Al4Ca7Sr3 (P-3m1)
functional: ML-r2SCAN meta-GGA
minimum plasma energy ħω_p: 1.28 eV

Cs2BaInBi2 (Pmc21)
functional: ML-r2SCAN+rVV10
minimum plasma energy ħω_p: 0.44 eV

FeIn3Nb2 (R-3m)
functional: ML-r2SCAN meta-GGA
minimum plasma energy ħω_p: 1.89 eV

Hg3K5F12 (P-62m)
functional: ML-r2SCAN meta-GGA
minimum plasma energy ħω_p: 0.14 eV

CoZn2Mn2GdP2 (I4/mmm)
functional: ML-r2SCAN meta-GGA
minimum plasma energy ħω_p: 1.82 eV

Ni18Nb4Mg2Li (P312)
functional: ML-r2SCAN meta-GGA
minimum plasma energy ħω_p: 1.59 eV

Rh6HfAs4 (P-6m2)
functional: ML-r2SCAN meta-GGA
minimum plasma energy ħω_p: 2.39 eV

Sn3Ti4Sc2C3 (Amm2)
functional: ML-r2SCAN meta-GGA
minimum plasma energy ħω_p: 1.99 eV

Sr2GeFe3Al4 (P-4m2)
functional: ML-r2SCAN meta-GGA
minimum plasma energy ħω_p: 1.18 eV

Ca2BPt2W2C2 (P42/mmc)
functional: ML-r2SCAN meta-GGA
minimum plasma energy ħω_p: 2.20 eV

Pd4IrCuFeZn (Amm2)
functional: ML-r2SCAN meta-GGA
minimum plasma energy ħω_p: 3.03 eV

Sn2NiSm (P4/nmm)
functional: ML-r2SCAN meta-GGA
minimum plasma energy ħω_p: 3.19 eV

PdYMnO6 (P-31c)
functional: ML-r2SCAN meta-GGA
minimum plasma energy ħω_p: 0.97 eV

Pt2In8Ag3 (P2/m)
functional: ML-r2SCAN meta-GGA
minimum plasma energy ħω_p: 5.02 eV

SnScAs2 (I4/mmm)
functional: ML-r2SCAN meta-GGA
minimum plasma energy ħω_p: 4.22 eV

Al4AsSi (P4/mcc)
functional: ML-r2SCAN meta-GGA
minimum plasma energy ħω_p: 5.40 eV

Sr2Ge9Sb3Pd8 (R3m)
functional: ML-r2SCAN meta-GGA
minimum plasma energy ħω_p: 2.63 eV

AlSnMg (P4/nmm)
functional: ML-r2SCAN meta-GGA
minimum plasma energy ħω_p: 5.78 eV

Ru2Ca6ON6 (R-3)
functional: ML-r2SCAN meta-GGA
minimum plasma energy ħω_p: 0.41 eV

Ag9Ti2Zr (R-3m)
functional: ML-r2SCAN meta-GGA
minimum plasma energy ħω_p: 2.79 eV

Mg3Ru3Zn2Ta (P21/c)
functional: ML-r2SCAN meta-GGA
minimum plasma energy ħω_p: 2.48 eV

Sc3La2S6 (C2/m)
functional: ML-r2SCAN meta-GGA
minimum plasma energy ħω_p: 3.42 eV

Ni9Cu3Al3Mg (Pmm2)
functional: ML-r2SCAN meta-GGA
minimum plasma energy ħω_p: 3.26 eV

Pa4SnB3Pt8 (P1)
functional: ML-r2SCAN meta-GGA
minimum plasma energy ħω_p: 1.56 eV

Pd6La6Ca2Sr (P-42m)
functional: ML-r2SCAN meta-GGA
minimum plasma energy ħω_p: 2.17 eV

Ga5CuMg (P4/mmm)
functional: ML-r2SCAN meta-GGA
minimum plasma energy ħω_p: 7.92 eV

Ti3Mn2La3 (P-62m)
functional: ML-r2SCAN meta-GGA
minimum plasma energy ħω_p: 1.67 eV

Ir5Ge (C2/m)
functional: ML-r2SCAN meta-GGA
minimum plasma energy ħω_p: 3.44 eV

AuPd4Fe3 (Pmma)
functional: ML-r2SCAN meta-GGA
minimum plasma energy ħω_p: 4.64 eV

BiCa2Hf2SbN (I4mm)
functional: ML-r2SCAN+rVV10
minimum plasma energy ħω_p: 1.36 eV

Bi2Se (P21/m)
functional: ML-r2SCAN+rVV10
minimum plasma energy ħω_p: 0.66 eV

Pd2MnTe (P-6m2)
functional: ML-r2SCAN meta-GGA
minimum plasma energy ħω_p: 3.06 eV